Machine-learning estimates, not calculations

* monoclinic Ga2O3, defect pair of Ge at the Ga position and the Ga self-interstitial: surrogate hybrid DFT (HSE06) (remark: shallow levels aren't counted) (4+/2+) thermodynamic transition level above the valence band edge 3.11 eV
* HfZrO4 [Pc], defect pair of As at the O position and Ga at the Hf position, alloy in an ordered configuration: surrogate hybrid DFT (HSE06) binding energy (> 0 is attractive) for (As_O-Ga_Hf) (q = +2) from As_O (q = +3) + Ga_Hf (q = -1) 2.22 eV
* α-Al2O3, defect pair of a vacant Al site and interstitial Ni: ML-hybrid DFT (HSE06) binding energy (> 0 is attractive) for (Va_Al-Ni_i) (q = +2) from Va_Al (q = 0) + Ni_i (q = +2) 3.61 eV
* wurtzite GaN [P63mc], Ga on N's site next to interstitial N: estimated hybrid DFT (HSE06) binding energy (> 0 is attractive) for n-type limit, EF = Ec 0.9 eV
* bixbyite In2O3 [Ia-3], Cu on In's site next to Zn on In's site: ML-estimated hybrid DFT (HSE06) (remark: shallow levels aren't counted) (2+/+) thermodynamic transition level above the valence band edge 0.03 eV
* rutile GeO2, defect pair of Zr at the Ge position and interstitial Cl: surrogate hybrid DFT (HSE06) (remark: shallow levels aren't counted) (2+/+) thermodynamic transition level above the valence band edge 0.28 eV
* 4H-SiC, defect pair of As at the C position and Be at the Si position: estimated hybrid DFT (HSE06) (remark: shallow levels aren't counted) (0/−) thermodynamic transition level above the valence band edge 0.72 eV
* MgO [Fm-3m], As migration by the vacancy mechanism, rock-salt, on O's site, paired with a vacancy of O, charge -1: ML-predicted DFT (r2SCAN) migration barrier 4.78 eV
* β-Si3N4 [P63/m], In on Si's site next to Se on N's site: ML-hybrid DFT (HSE06) binding energy (> 0 is attractive) for (In_Si-Se_N) (q = +1) from In_Si (q = 0) + Se_N (q = +1) 0.53 eV
* diamond cubic Si [Fd-3m], defect pair of Al on a lattice site and interstitial Na: ML-hybrid DFT (HSE06) binding energy (> 0 is attractive) for p-type limit, EF = Ev 0.57 eV
* HfSiO4 [I41/amd], Sn on Hf's site next to interstitial N: estimated hybrid DFT (HSE06) (remark: shallow levels aren't counted) (2+/+) thermodynamic transition level above the valence band edge 1.84 eV
* cubic Y2O3, defect pair of interstitial Mn and the O self-interstitial: ML-estimated hybrid DFT (HSE06) binding energy (> 0 is attractive) for (Mn_i-O_i) (q = -1) from Mn_i (q = +1) + O_i (q = -2) 0.87 eV
* α-quartz SiO2, defect pair of Cu at the Si position and P at the Si position: ML-estimated hybrid DFT (HSE06) binding energy (> 0 is attractive) for neutral pair from neutral constituents 6.37 eV
* monoclinic HfO2 [P21/c], defect pair of Br at the O position and a vacant O site: surrogate hybrid DFT (HSE06) binding energy (> 0 is attractive) for (Br_O-Va_O) (q = -1) from Br_O (q = -1) + Va_O (q = 0) 1.12 eV
* m-ZrO2, defect pair of P at the O position and W at the Zr position: ML-estimated hybrid DFT (HSE06) binding energy (> 0 is attractive) for (P_O-W_Zr) (q = +7) from P_O (q = +5) + W_Zr (q = +2) -1.21 eV
* zircon-type ZrSiO4, defect pair of F at the O position and In at the Zr position: ML-estimated hybrid DFT (HSE06) (remark: shallow levels aren't counted) (0/2−) thermodynamic transition level above the valence band edge 5.63 eV
* w-AlN, defect pair of Zn at the Al position and Zr at the Al position: ML-hybrid DFT (HSE06) binding energy (> 0 is attractive) for (Zn_Al-Zr_Al) (q = -1) from Zn_Al (q = -1) + Zr_Al (q = 0) 0.18 eV
* MoS2 [P63/mmc], vanadium migration by the interstitial mechanism, bulk 2H, charge 0: ML-DFT (r2SCAN) migration barrier 1.4 eV
* zinc blende SiGe [F-43m], defect pair of C at the Si position and interstitial Cu, alloy in an ordered configuration: ML-hybrid DFT (HSE06) (remark: shallow levels aren't counted) (+/0) thermodynamic transition level above the valence band edge 0.83 eV
* zinc blende GaP [F-43m], defect pair of In at the Ga position and S at the P position: ML-hybrid DFT (HSE06) binding energy (> 0 is attractive) for (In_Ga-S_P) (q = +1) from In_Ga (q = 0) + S_P (q = +1) 0.1 eV
* diamond (C), defect pair of interstitial Cl and interstitial N: ML-estimated hybrid DFT (HSE06) (remark: shallow levels aren't counted) (+/0) thermodynamic transition level above the valence band edge 1.52 eV
* tetragonal SrTiO3 [I4/mcm], defect pair of In at the Sr position and a vacant Sr site: ML-estimated hybrid DFT (HSE06) binding energy (> 0 is attractive) for (In_Sr-Va_Sr) (q = +1) from In_Sr (q = +1) + Va_Sr (q = 0) 0.15 eV
* 2H-WSe2, defect pair of In at the W position and Sb at the W position: ML-estimated hybrid DFT (HSE06) (remark: shallow levels aren't counted) (−/2−) thermodynamic transition level above the valence band edge 0.64 eV
* bixbyite Sc2O3, defect pair of Si at the Sc position and interstitial Cl: surrogate hybrid DFT (HSE06) binding energy (> 0 is attractive) for (Si_Sc-Cl_i) (q = -2) from Si_Sc (q = -1) + Cl_i (q = -1) 0.75 eV